Machine-learning estimates, not calculations

Ti(0001)–MgSiN<sub>2</sub>(100) interface | estimated r²SCAN+rVV10 (remark: this method failed its lab check) | work of separation (WoS) 3.04 J m⁻²
P-3m1 HfSe2(0001) on C2/m Y2Si2O7(110) | estimated r²SCAN+rVV10 | work of interfacial separation 0.4 J m⁻²
P4/mmm Ba<sub>2</sub>Nb<sub>5</sub>O<sub>9</sub>(001)/Pm-3m TiTc(110) | estimated r²SCAN+rVV10 | work of interfacial separation 2.18 J m⁻²
Fm-3m LiF(100)/I-42m Ag<sub>2</sub>ZnSnS<sub>4</sub>(001) | estimated r²SCAN+rVV10 | work of interfacial separation 0.31 J m⁻²
Pm-3n Nb<sub>3</sub>Au(110)/Fm-3m VN(100) | estimated r²SCAN+rVV10 | work of interfacial separation 3.78 J m⁻²
Fm-3m Al(100)/R-3m Bi<sub>2</sub>GeTe<sub>4</sub>(0001) | estimated r²SCAN+rVV10 (remark: this method failed a lab check: work of separation) | work of interfacial separation 0.47 J m⁻²
Fm-3m VH<sub>2</sub>(110)/R-3m Sb<sub>2</sub>Te<sub>2</sub>Se(0001) | estimated r²SCAN+rVV10 (remark: this method failed a lab check: work of separation) | work of interfacial separation 0.72 J m⁻²
P-4m2 AlInAs<sub>2</sub>(100) [zincblende (110)]/Pm-3m CsAu(110) | estimated r²SCAN+rVV10 | work of interfacial separation 0.75 J m⁻²